ML estimates for known or invented materials (not first-principles results).

formula & symmetry & case & theory & remark & (+1/0) level's depth below the conduction band minimum [eV] \\
\hline
rhombohedral ordered MgSe$_{0.2}$S$_{0.8}$ & No. 160 & Tb$_{Mg}$ & ML-r²SCAN+rVV10 with HSE06 band edges & further charges may be stable; 4f levels left out & 0.34 \\
BeZn2S3 & Cc & S on Zn's site & ML-r²SCAN with HSE06 band edges & further charges may be stable & 3.14 \\